Machine-learning estimates, not calculations

## cubic Ta3Al2C(100) with a cubic LaNi2(100) overlayer
ML-r²SCAN+rVV10 results
work of interfacial separation: 3.76 J/m²

## tetragonal CuAlSe2(110) with a cubic SiC2N4(110) overlayer
ML-r²SCAN+rVV10 results
work of interfacial separation: 0.49 J/m²

## cubic RbI(110) with a cubic Na2S(110) overlayer
ML-r²SCAN+rVV10 results
work of interfacial separation: 0.26 J/m²

## cubic BP(100) with an orthorhombic ThSe2(001) overlayer
ML-r²SCAN+rVV10 results
work of interfacial separation: 1.47 J/m²

## orthorhombic SrCaSn(100) with an antifluorite Be2C(111) overlayer
ML-r²SCAN+rVV10 results
work of interfacial separation: 0.65 J/m²

## pyrite-type PdAs2(111) with a body-centered cubic Nb(110) overlayer
ML-r²SCAN+rVV10 results
work of interfacial separation: 3.59 J/m²

## cubic BaO(100) with a B1 ErAs(100) overlayer
ML-r²SCAN+rVV10 results
remark: this method failed a lab check: work of separation
work of interfacial separation: 1.06 J/m²

## β-Mn-type Mo3Al2C(100) with a monoclinic Pt5Se4(001) overlayer
ML-r²SCAN+rVV10 results
work of interfacial separation: 2.46 J/m²

## rhombohedral Bi2Se3(0001) with a trigonal BaMg2Sb2(0001) overlayer
ML-r²SCAN+rVV10 results
work of interfacial separation: 0.4 J/m²

## pyrite-type PdSb2(110) with a tetragonal MnIr(112) overlayer
ML-r²SCAN+rVV10 results
work of interfacial separation: 3.1 J/m²

## cubic CrN(100) with a cubic SrO(100) overlayer
ML-r²SCAN+rVV10 results
work of interfacial separation: 1.09 J/m²

## Ca(001)/BeO(10−10)
ML-r²SCAN+rVV10 results
remark: this method failed a lab check: a work of adhesion's change between two substrates
work of separation (WoS): 0.53 J/m²